However they are worded, all statements below give machine-learned estimates of the named method's results, not calculations or measurements. Some random noise has been added.

Our ML-predicted r2SCAN estimate of the relaxed separation energy per unit area for the Pb(001)/B-ended NbB2(0001) (aluminium diboride structure) interface after the addition of 4.0 atoms of Cl per square nanometre (remark: not checked against measurements) is about 0.60 J/m2.
For the relaxed work of adhesion for Cu(111) bonded to anti-anatase-type Mo2N(001) with O at 0.15 monolayer coverage in between (remark: not checked against measurements), the ML-predicted r2SCAN value is about 1.6 J/m².
ML-predicted r2SCAN film-substrate work of separation (including relaxation, with the impurity remaining on the surface where it is more stable) for the CuAu(101)/SiC(10-10) (4H structure) interface after the addition of N at 4.0 atoms per nm² (remark: not checked against measurements): about 1.0 J/m2.
Note that the ML-predicted r2SCAN+rVV10 impurity-modified work of separation for a layer of Sn(100) on a substrate of B-ended ScB2(11-21) (aluminium diboride structure) with Zr at a dose of 1.2e15 cm^-2 sandwiched between them (remark: this method has passed no lab check, and failed one on pairs that react) is 2.9 J/m2.
The ML-predicted r2SCAN+rVV10 prediction for the relaxed separation work of the Bi(0001)/Ta-ended TaB2(0001) (aluminium diboride structure) boundary decorated with S at a dose of 9.7e14 cm^-2 (remark: this method has passed no lab check, and failed one on pairs that react) is 0.3 J/m2.
We consider the Ru(0001)/anti-CdI2-type Ta2C(01-12) interface with F impurities at 3.3e14 cm⁻² (remark: this method has passed no lab check, and failed one on pairs that react), for which the ML-predicted r2SCAN+rVV10 relaxed adhesion energy (work per area to split the interface, minimized over which surface keeps the impurity) is 3.11 J/m².
Applied to the Ir(111)/wurtzite-type ZnO(10-10) stack with a sheet density of 1.4e15 Ti atoms per cm² between the layers (remark: this method failed a lab check: a work of adhesion's change between two substrates), ML-predicted r2SCAN+rVV10 gives the work of separation (relaxed separated slabs minus the joined interface, per unit area, with the impurity on its preferred side) as 3.3 J/m2.
Result for a layer of Sn(100) on a substrate of C49-type HfSi2(111) with 7.0e14 O atoms per square centimetre sandwiched between them (remark: this method has passed no lab check, and failed one on pairs that react), ML-predicted r2SCAN+rVV10 level, relaxed work of separation (impurity left on the energetically preferred surface): about 0.6 J/m2.
ML-predicted r2SCAN puts the interfacial work of separation for the interface between Sn(100) and W5Si3-type Mo5Si3(101) containing B at a dose of 8.7e14 cm^-2 (remark: not checked against measurements) at 1.0 J/m2.
